Estimates, from a fitted model

Columns: ML-estimated a-axis lattice constant [angstroms]; ML-estimated thermal conductivity [W/(cm K)]; ML-estimated volume per atom [Å³]
Bi6SnS10 (bismuth tin sulfide) (R-3m, #166) | 4.92 0.0076 25.3
As2SiSr (I-42d) | 7.5 0.0374 25.0
Tl2PtI6 (thallium platinum iodide) (Fm-3m, #225) | 10.2 0.0053 36.6
Ir3P (iridium phosphide) (P-6m2, #187) | 4.24 0.248 13.66
CsLi2TbV2O8 (P-3m1, #164) | 5.72 0.0196 14.79
Li3Sn3Ni2 (P42/nnm) | 5.97 0.361 15.85
CuNi2S2 (I4/mmm) | 3.98 0.122 14.04
Tm-Sn-Pt compound Tm4SnPt (F-43m, #216) | 10.2 0.0297 25.2